Machine-learning estimates, not calculations

anatase titanium dioxide, Zr atom occupying a Ti lattice site adjacent to interstitial Fe by ML-estimated HSE06 hybrid DFT => binding energy of the complex (energy released on pairing) for n-type limit, E$_{F}$ = E$_{c}$ -0.05 eV
monoclinic hafnium oxide [P2$_{1}$/c, #14], Mn atom occupying a Hf lattice site adjacent to a Te atom occupying an O lattice site by estimated HSE06 hybrid DFT => binding energy of the complex (energy released on pairing) for (Mn$_{\mathrm{Hf}}$-Te$_{\mathrm{O}}$)$^{+7}$ from Mn$_{\mathrm{Hf}}^{+1}$ + Te$_{\mathrm{O}}^{+6}$ 1.4 eV
2H-WS2 [P63/mmc], N on S's site next to interstitial Ni by ML-HSE06 hybrid DFT => binding energy of the complex (energy released on pairing) for neutral pair from neutral constituents 1.35 eV
α-alumina, interstitial Cu adjacent to interstitial N by ML-estimated HSE06 hybrid DFT => binding energy of the complex (energy released on pairing) for (Cu$_{\mathrm{i}}$-N$_{\mathrm{i}}$)$^{+2}$ from Cu$_{\mathrm{i}}^{+2}$ + N$_{\mathrm{i}}^{0}$ 0.79 eV